A fitted model's guesses for real and hypothetical materials.

Crystal & Symmetry & Case & Method & Remark & Result \\
\hline
ZrAl₃/InAs(100) interface & - & - & ML-DFT (r2SCAN) & - & γ_int 0.75 J/m2 \\
Zn(0001) bonded to Ca-ended CaTiO₃(010) (orthorhombic perovskite type) & - & - & ML-r2SCAN+rVV10 & this method failed a lab check & reversible work per unit area to separate the interface into two free surfaces 0.77 J/m2 \\
single-layer GaTe supported on Ru(101̄0) & - & - & ML-r2SCAN+rVV10 & - & work of adhesion W_adh for rigid separation 1.61 J/m2 \\
Sr4CdAs2I2Cl2 & P21 & - & ML-r2SCAN+rVV10 & - & ε(0) 10.7 \\
a-In₀.₀₉Al₀.₀₆Si₀.₂Se₀.₆₅ & - & - & ML-r2SCAN+rVV10 & a learned potential made the glass & density 3.83 g/cc \\
Na₂CuAsSe₄ & C2 & - & ML-DFT (r2SCAN) & - & bulk modulus 23.2 GPa \\
Bi₃MoO₇ & C2 & at T = 300 K & ML-r2SCAN+U & - & lattice thermal conductivity without isotope scattering 1.33 W/m·K \\
SiO₂/HfO₂ (amorphous, oxide dipole layer with Yb/Dy = 75/25) & - & - & ML-DFT (r2SCAN) & a learned potential made the glass; this method failed a lab check; the HfO2 is largely crystalline & Vth shift -0.300 V \\
HfO₂ with a crystalline Ga₃W overlayer & - & - & ML-DFT (r2SCAN) & a learned potential made the glass; this method failed a lab check & effective work function 4.00 eV \\
a-(SiO$_{2}$)$_{0.872}$(TiO$_{2}$)$_{0.103}$(Sc$_{2}$O$_{3}$)$_{0.026}$ & - & - & an ML model of a learned potential & - & density 2.26 g/cc \\
In0.375Ga0.625As0.875Sb0.125/GaP on In0.375Al0.625As(001) & - & - & ML-HSE06 with spin–orbit coupling & this method failed a lab check & valence band lineup (first layer measured from the second layer) 0.30 eV \\
Mn₂VSe₆ & C2/m & - & ML-r2SCAN+rVV10 & - & G-modulus 17.6 GPa \\
HfO₂ with a crystalline V₃TaN₄ overlayer & - & - & ML-DFT (r2SCAN) & a learned potential made the glass; this method failed a lab check & effective work function 3.81 eV \\
LiMn₂Al & F4̄3m & Li and Al on each other's sites, charge: 0 & ML-DFT (r2SCAN) & - & formation energy of a pair of neighbouring anti-site defects 0.49 eV \\
Er2Lu3In5Bi5Sb5O35 & P212121 & - & ML-DFT (r2SCAN) & - & bulk modulus 148 GPa \\
Ga₂Al₃SI₉(1̄11) surface & P1 & - & ML-DFT (r2SCAN) & - & ionization potential (IP) 6.32 eV \\
B₂CN₂ & P3m1 & - & ML-hybrid DFT (HSE06) & - & high-frequency dielectric constant 5.49 \\
RuAl/GaN(0001) interface & - & - & ML-DFT (r2SCAN) & - & γ_int 2.03 J/m2 \\
AlBO3 & R-3c & (01-12) surface & ML-DFT (r2SCAN) & - & surface energy per unit area 1.40 J/m2 \\
RaHf₂Be₃N₄ & Pmmm & - & ML-DFT (r2SCAN) & - & bulk modulus 150 GPa \\
Sr₂BeZn₃Se₆O₂₄ & P1̄ & - & ML-r2SCAN+U and HSE06 & - & ε(0) 8.9 \\
tetragonal Ta₄N₅(001)/tetragonal Sr₃Ti₂O₇(001) & - & - & ML-r2SCAN+rVV10 & this method failed a lab check & work per unit area to separate the interface into two free surfaces 1.57 J/m2 \\
Pn-3m Cu2O(111) on Fm-3m LaP(100) & - & - & ML-r2SCAN+rVV10 & this method failed a lab check & work per unit area to separate the interface into two free surfaces 1.68 J/m2 \\
K4Ti5O12 & C2/c & - & ML-hybrid DFT (HSE06) & - & ΔEf -2.86 eV/atom \\
AgCdZnSiTe₄ & I4̄ & temperature: 300 & ML-r2SCAN+rVV10 & - & directionally averaged lattice thermal conductivity κl at 300 K for a monoisotopic composition (Peierls–Boltzmann equation, r2SCAN) 1.40 W/m·K \\
Pt2PuO6 & P42/mnm & - & ML-DFT (r2SCAN) & - & estimated energy gap 0.42 eV \\
BaSi on 6H-SiC(0001) & - & - & ML-r2SCAN with HSE06 band edges & this method failed a lab check & n-type Schottky barrier height 0.67 eV \\
Hf₃Be₄C₅ & R3̄m & - & ML-DFT (r2SCAN) & - & bulk modulus 233 GPa \\
a-Ta₀.₂Si₀.₅B₀.₁₁P₀.₁₉ & - & - & ML-DFT (r2SCAN) & a learned potential made the glass; the modulus is about 15% above a fully relaxed glass's & Young modulus 129 GPa \\
body-centered cubic niobium metal & - & dilute Fe solute & ML-DFT (r2SCAN) & - & E_sol relative to the pure solute element 0.38 eV \\
Ca₂MgO₃ & P3̄m1 & Li substitutional on Mg & ML-r2SCAN with HSE06 band edges & further charges may be stable & (0/-1) CTL above the VBM 0.97 eV \\
ReO2 & P212121 & F on O's site, in the growth that favours it most & ML-r2SCAN with HSE06 band edges & further charges may be stable & defect formation energy with EF halfway between the VBM and CBM 1.08 eV \\